Machine-learning estimates, not calculations

Within estimated r2SCAN+rVV10, cubic K$_2$Se (111) grown on tetragonal MgF$_2$ (101) is found to have a work of separation per unit area of 0.3 J m-2. body-centered tetragonal In (001) grown on hexagonal Nb$_3$S$_4$ (11$\bar{2}$0) was studied in estimated r2SCAN+rVV10, where its work of separation per unit area equals 0.9 J m-2. tetragonal K$_2$MgH$_4$ (001) grown on cubic RuS$_2$ (100) was studied in estimated r2SCAN+rVV10, where its work of separation per unit area equals 0.5 J m-2. Within estimated r2SCAN+rVV10, tetragonal V$_3$B$_2$ (100) grown on orthorhombic Sr$_3$P$_4$ (110) (remark: this method failed a lab check: work of separation) is found to have a work of separation per unit area of 2.8 J m-2.